Ti4NiAg (P4/mmm) was studied in ML-r2SCAN, where its predicted VBM–CBM gap equals 0.00 eV.